At the ML-r2SCAN+rVV10 with HSE06 band edges level, a Cd (0001)/NaTaO3 (120) stack shows a Φ_Bn of -0.10 eV.
At the ML-r2SCAN+rVV10 with HSE06 band edges level, a Li (110)/rutile-type TiO2 (101) stack shows a Φ_Bn of 0.25 eV.